Values estimated by a neural network for possibly hypothetical materials (not first-principles results):

In0.5625Al0.1875Ga0.25As/InP heterostructure, strained to In0.125Al0.875As (001); ML-HSE06 + SOC (remark: this method failed a lab check); electron barrier from the first layer into the second: 0.10 eV
In0.5Ga0.5P/InP on GaAs(001); ML-HSE06 + SOC (remark: this method failed a lab check); electron barrier from the first layer into the second: -0.33 eV
In0.5625Ga0.4375As0.8125Sb0.1875/GaAs heterostructure, strained to Si0.875Sn0.125 (001); ML-HSE06 + SOC (remark: this method failed a lab check); electron barrier from the first layer into the second: 0.36 eV
Al0.3125Ga0.6875As/Al0.0625Ga0.9375As0.8125P0.1875 heterostructure, strained to GaAs (001); ML-HSE06 + SOC (remark: this method failed a lab check); electron barrier from the first layer into the second: -0.11 eV
In0.6875Ga0.3125As0.8125Sb0.1875/InP heterostructure, strained to GaSb (110); ML-HSE06 + SOC (remark: this method failed a lab check); electron barrier from the first layer into the second: 0.24 eV
CdSe/AlAs0.5625Sb0.4375 on GaAs(001); ML-HSE06 + SOC (remark: this method failed a lab check); electron barrier from the first layer into the second: 0.86 eV
GaAs0.5625P0.3125Sb0.125/In0.875Ga0.125As heterostructure, strained to GaAs (001); ML-HSE06 + SOC (remark: this method failed a lab check); electron barrier from the first layer into the second: -0.71 eV
GaAs0.1875Sb0.8125/In0.0625Al0.25Ga0.6875As0.375Sb0.625 on GaSb(001); ML-HSE06 + SOC (remark: this method failed a lab check); electron barrier from the first layer into the second: 0.09 eV